# Learned estimates of DFT results

crystal & space group & case & theory & remark & (1+/0) thermodynamic transition level above the valence band edge [eV] \\
\hline
monoclinic GeAs2O7 & C2/c & substitutional cobalt on the germanium site & ML-HSE06 hybrid DFT & further charges may be stable & 0.26 \\
LaInO3 & R-3 & O vacancy & ML-HSE06 hybrid DFT & further charges may be stable & 3.04 \\